Neither calculated nor measured, every value below is a machine-learned model's estimate of what the named method would find. Some random noise has been added.

Modelling a single O interstitial with the Se_S substitutional defect as its nearest neighbour in WS2 (P63/mmc) with ML-HSE06, one finds that the pairing energy (isolated neutral defects minus neutral pair, positive if bound) is 0.2 eV.
In the case of Si containing vanadium at an interstitial site attached to a vacancy with two N on neighbouring lattice sites, the trapping energy (energy released when the neutral cluster binds one more neutral interstitial) from ML-HSE06 is 2.1 eV.
Q: What is the ML-r2SCAN dopant segregation energy (positive if the dopant prefers the semiconductor interior to every interface site) for substitutional B on the Ge site where PtGe2 meets Ge(111) (remark: an idealized interface)? A: -0.20 eV.
Question: For the first-neighbour pair formed by Sn substituting for B and the Ba-on-B substitution in bulk hexagonal BN, what is the binding energy (separated minus paired, all defects neutral) in ML-HSE06? Answer: 4.3 eV.
The short answer is that the ML-r2SCAN interfacial segregation energy (energy at the preferred interface site, taking the semiconductor interior as zero) for interstitial Pt at the interface that Si(110) forms with Pb (fcc) (remark: an idealized interface) is about -2.27 eV.
For the work of adhesion (energy per area to part the interface into relaxed surfaces, leaving the impurity where the energy is lower) of the NiAl(110)/Al-ended Ti2AlC(0001) (211 MAX structure) interface after the addition of Mn at an areal density of 2.3 nm^-2 (remark: not checked against measurements), ML-r2SCAN yields 2.8 J/m².
Within the ML-HSE06 approximation, the pair dissociation energy (energy needed to split the neutral pair into isolated neutral defects) for the Co interstitial and one Fe atom in an interstitial position on neighbouring sites in 3C-SiC takes the value 2.4 eV.
Entry for a single Cr atom replacing Al with C at a site normally held by O as its nearest neighbour in rhombohedral LaAlO3: ML-HSE06 binding energy (energy released when two neutral defects form a neutral pair) = 2.8 eV.
With the ML-r2SCAN+rVV10 functional, the interfacial work of separation (both surfaces relaxed, impurity retained by the one that binds it more strongly) for W(110) on HfO2(-111) (baddeleyite structure) with P at an areal density of 6.9 nm^-2 between them (remark: this method failed a lab check: a work of adhesion's change between two substrates) works out to about 0.98 J/m2.
